Surrogate-model predictions

Q: What does ML-HSE06 give for Nb on Si's site next to Zn on Si's site in diamond cubic Si (Fd-3m) (remark: shallow levels aren't counted)?
A: The transition level ε(0/-) measured from the VBM is 0.34 eV.

Q: What does ML-HSE06 give for Mn_{i} migration in ordered ferroelectric HZO (neutral)?
A: The migration barrier is 1.87 eV.

Task: estimate the ML-predicted HSE06 result for the arsenic-lithium pair (As_{La}–Li_{i}) in A-type lanthana.
Answer: pairing energy for neutral defects (positive means attraction) 1.51 eV

Q: What does estimated HSE06 give for Cl on O's site next to Li on Ga's site in β-Ga2O3 (C2/m) (remark: shallow levels aren't counted)?
A: The transition level ε(+/0) measured from the VBM is 1.15 eV.

Q: What does estimated HSE06 give for Sc on Hf's site next to Ta on Hf's site in monoclinic HfO2 (P21/c) (remark: shallow levels aren't counted)?
A: The transition level ε(-/2-) measured from the VBM is 5.39 eV.

Task: estimate the estimated HSE06 result for the lanthanum-zinc pair (La_{Zr}–Zn_{Zr}) in m-zirconium dioxide (remark: shallow levels aren't counted).
Answer: transition level ε(-/3-) measured down from the CBM 3.4 eV

Q: What does ML-estimated r²SCAN give for Au_{i} migration in θ-aluminum oxide (+3 charge state)?
A: The migration barrier is 1.12 eV.

Q: What does estimated HSE06 give for O on N's site next to Zr on Si's site in beta-Si3N4 (P63/m)?
A: The pairing energy for O_{N}′ + Zr_{Si}′′ → (O_{N}-Zr_{Si})′′′ (positive means attraction) is 1.49 eV.

Q: What does surrogate HSE06 give for the phosphorus-nickel pair (P_{N}–Ni_{i}) in h-boron nitride (remark: shallow levels aren't counted)?
A: The transition level ε(+/0) measured from the VBM is 2.46 eV.

Q: What does ML-estimated r²SCAN give for Ru_{i} migration in diamond-cubic carbon (+1 charge state)?
A: The migration barrier is 3.27 eV.

Q: What does ML-estimated r²SCAN give for Mg migration by the vacancy mechanism in SiC (P63mc) (4H, on C's site, paired with a vacancy of C, charge +2)?
A: The migration barrier is 4.89 eV.

Q: What does ML-r²SCAN give for V_{Mg}-mediated Ti_{Mg} diffusion in MgO (magnesia) (-2 charge state)?
A: The migration barrier is 2.51 eV.

Task: estimate the estimated HSE06 result for the phosphorus-sulfur pair (P_{Ge}–S_{O}) in α-quartz germania (P3_121).
Answer: pairing energy for P_{Ge}^{•} + S_{O}^{×} → (P_{Ge}-S_{O})^{•} (positive means attraction) -0.08 eV

Task: estimate the ML-predicted HSE06 result for Be on Ga's site next to P on Ga's site in zinc-blende GaP (F-43m).
Answer: pairing energy for Be_{Ga}′ + P_{Ga}^{•} → (Be_{Ga}-P_{Ga})^{×} (positive means attraction) 0.4 eV

Task: estimate the estimated HSE06 result for the molybdenum-manganese pair (Mo_{Y}–Mn_{i}) in cubic yttria (Ia-3).
Answer: pairing energy for Mo_{Y}^{•••} + Mn_{i}^{••} → (Mo_{Y}-Mn_{i})^{•••••} (positive means attraction) -1.25 eV

Task: estimate the ML-HSE06 result for the molybdenum-tantalum pair (Mo_{Ca}–Ta_{Ca}) in fluorite calcium fluoride.
Answer: pairing energy for Mo_{Ca}′ + Ta_{Ca}′′ → (Mo_{Ca}-Ta_{Ca})′′′ (positive means attraction) 0.98 eV